{"formula": "triclinic strontium silver yttrium oxide (Sr2AgYO6)", "sg": "P-1", "xc": "ML-r2SCAN meta-GGA", "effective mass (holes) [m₀]": 3.4}
{"formula": "monoclinic sodium calcium manganese nitride (Na3Ca3MnN3)", "sg": "P2/m", "xc": "ML-r2SCAN meta-GGA", "formation energy from the elements [eV/atom]": -0.62}
{"formula": "orthorhombic yttrium zinc selenide (Y6ZnSe4)", "sg": "Cmcm", "case": "(001) surface", "xc": "ML-r2SCAN+rVV10", "WF [eV]": 3.18}
{"formula": "orthorhombic ordered Ga0.5Al0.5I2", "sg": "Pna21", "case": "(120) surface", "xc": "ML-r2SCAN meta-GGA", "ionization potential (IP) [eV]": 6.24}